Task: estimate the ML-r2SCAN meta-GGA result for GdOs2Si2 [I4/mmm].
Answer: elastic tensor component C12 130 GPa

Task: estimate the ML-r2SCAN meta-GGA result for Sr3Ag2Ge4 [C2/m].
Answer: elastic tensor component C12 34 GPa